These calculated values have been blurred a little, so none is exact

1. 4H-SiC (P63mc), N on C's site next to S on C's site: approximate HSE06 (+1/0) donor level above the valence band 3.06 eV
2. polar orthorhombic hafnium oxide (Pca21), diffusion of interstitial indium, +1 charge state: approximate r²SCAN migration barrier along [0 0 1] 1.37 eV